1. junction between In$_{0.375}$Ga$_{0.625}$As and In$_{0.3125}$Al$_{0.4375}$Ga$_{0.25}$As$_{0.625}$P$_{0.375}$, coherently strained to (110)-oriented InAs$_{0.75}$P$_{0.25}$: ML-HSE06 + SOC (remark: this method failed a lab check) valence band offset (In$_{0.375}$Ga$_{0.625}$As relative to In$_{0.3125}$Al$_{0.4375}$Ga$_{0.25}$As$_{0.625}$P$_{0.375}$) 0.25 eV
2. junction between AlSb and In$_{0.75}$Ga$_{0.25}$Sb, coherently strained to (001)-oriented InAs: ML-HSE06 + SOC (remark: this method failed a lab check) valence band offset (AlSb relative to In$_{0.75}$Ga$_{0.25}$Sb) -0.67 eV